Learned estimates of DFT results for possibly hypothetical materials:

ML-r2SCAN+rVV10 run on LiInTe2 (I-42d), (110) surface, from the bulk band edges finished: ionisation energy = 5.74 eV
ML-DFT (r2SCAN) run on Ca5VO5 (calcium vanadium oxide) (#57), (100) facet, from the bulk band edges finished: ionisation energy = 2.72 eV